# Properties predicted by machine learning (not calculations)

At the ML-r2SCAN+rVV10 with HSE06 band edges level, Zr(0001) on Al2O3(01−12) (corundum structure) shows a Schottky barrier Φ$_{n}$ of 3.32 eV.
According to ML-r2SCAN, a (110) slab of Ca$_{2}$P$_{2}$O$_{7}$ (No. 12) (from the bulk band edges) has an E$_{vac}$ − E$_{VBM}$ of 6.71 eV.
At the ML model of the study of adsorption in HSE06+D4 (starting from r2SCAN's structures) level, a (100) slab of BeInVO$_{4}$ (beryllium indium vanadium oxide) (No. 62) shows a ΔE$_{ads}$(NH$_{3}$) at the HSE06-D4 level of -1.28 eV.
According to ML-r2SCAN+rVV10, bilayer Sb2Se2S (remark: this method failed a lab check) has a work of adhesion of 0.297 J/m2.
At the ML-r2SCAN level, Y2SnS5 (P21/c) shows a high-frequency dielectric constant ε$_{∞}$ of 7.66.
At the ML-r2SCAN level, Ge at infinite dilution in Ni shows a heat of solution with respect to the pure elemental solute of -0.78 eV.
According to ML-PBEsol, ZrAlB$_{4}$ (zirconium aluminum boride) (No. 65) has an electron-phonon resistivity at 300 K of 10.1 micro-ohm cm.
At the ML-HSE06 level, CoGaCr$_{6}$Tm$_{4}$Gd$_{4}$O$_{24}$ (No. 4) shows a high-frequency dielectric constant ε$_{∞}$ of 4.69.